Read every value below as a machine-learned estimate of what the stated method would give, not as a calculation or measurement. Some random noise has been added.

The ML-estimated HSE06 defect-pair binding energy for Si (Fd-3m) containing the Sr_Si substitutional defect and Ag substituting for Si as nearest neighbours (remark: all defects neutral) is 1.7 eV.
For reference, the ML-estimated HSE06 binding energy (cost of moving the two defects far apart, all species neutral) for Ni at a site normally held by Ge directly beside interstitial Al in SiGe, ordered as zinc blende (the real alloy is random) is 2.7 eV.
Note that the ML-estimated HSE06 pair binding energy (neutral charge states, negative if unbound) for N at a site normally held by Si and a single Ag interstitial side by side in SiGe, ordered as zinc blende (the real alloy is random) is 1.7 eV.
At the ML-estimated HSE06 level, the pair binding energy (energy of the isolated neutral defects minus that of the neutral pair) for silicon containing substitutional Cr on the Si site and Zr at an interstitial site as nearest neighbours is 2.3 eV.
With ML-estimated HSE06, the pair binding energy (neutral charge states, negative if unbound) for the nearest-neighbour pair of the Mn_Ge substitutional defect and the Br-on-Ge substitution in germanium is 1.94 eV.
ML-estimated HSE06 | Se on the Si sublattice directly beside the Y_Si substitutional defect in silicon (remark: all defects neutral) | defect-pair binding energy | 2.1 eV
For the sequential binding energy (energy with which the preformed neutral cluster holds one further neutral interstitial) of Sc at an interstitial site held at the SbV complex in silicon, ML-estimated HSE06 yields 3.2 eV.
The ML-estimated HSE06 prediction for the binding energy (drop in energy from two distant neutral defects to one neutral pair) of a pair of adjacent defects in Ge (Fd-3m) comprising the B interstitial and substitutional Cd on the Ge site is about 1.8 eV.
The incremental binding energy (separate cluster and interstitial minus the combined complex, all neutral) obtained with ML-estimated HSE06 for interstitial Cl trapped by a vacant site bordered by three As in substitutional positions in Si is 3.2 eV.
ML-estimated HSE06 puts the neutral complex binding energy for germanium containing the O interstitial and a single Cr interstitial as nearest neighbours at 0.8 eV.
Question: For the Sb-on-Ge substitution with the Sc_i defect as its nearest neighbour in SiGe (remark: all defects neutral), what is the pairwise binding energy in ML-estimated HSE06? Answer: 0.78 eV.
